| crystal | space group | case | theory | result |
|---|---|---|---|---|
| Sr24In2P15Ru2F15 | I-4, No. 82 | absolute temperature 300 K | ML-r2SCAN | isotopically pure lattice thermal conductivity 1.72 W m-1 K-1 |
| Ga3Se4 | P2/c, No. 13 | absolute temperature 300 K | ML-r2SCAN+rVV10 | isotopically pure lattice thermal conductivity 1.88 W m-1 K-1 |
| Ba4SnTe5 | I4, No. 79 | absolute temperature 300 K | ML-r2SCAN+rVV10 | isotopically pure lattice thermal conductivity 1.56 W m-1 K-1 |
| BaGe3Se4 | Pm, No. 6 | - | ML-r2SCAN+rVV10 | average lattice thermal conductivity κL at room temperature without isotope scattering (Boltzmann transport equation, r2SCAN) 1.37 W m-1 K-1 |
| InGa2Bi3O9 | P-1, No. 2 | absolute temperature 300 K | ML-r2SCAN | isotopically pure lattice thermal conductivity 2.01 W m-1 K-1 |
| Sr6Y3Bi14O12F39 | Cm, No. 8 | absolute temperature 300 K | ML-r2SCAN | isotopically pure lattice thermal conductivity 1.19 W m-1 K-1 |
| CsYBeTe3 | Cmcm, No. 63 | absolute temperature 300 K | ML-r2SCAN+rVV10 | isotopically pure lattice thermal conductivity 1.25 W m-1 K-1 |
| BeIn2GeN4 | I-42m, No. 121 | - | ML-r2SCAN+rVV10 | average lattice thermal conductivity κL at room temperature without isotope scattering (Boltzmann transport equation, r2SCAN) 30.4 W m-1 K-1 |